Estimates, from a fitted model

ML-estimated fundamental gap [eV]:
PbC7.3S0.7N6 = 3.88
Ce0.9Lu0.1O1.9 = 3.16
P0.8Hf0.2RuS = 0.96
monoclinic Na2Cd0.96Hg0.04Ge2Se6 (Cc, no. 9) = 2.30
NaLiZnTe2 = 2.09
Zn0.06Ba0.94Mg2Sb2 = 1.07
V2.82Co0.18FePb3O12 = 1.93
Te2SCl2O11 = 3.65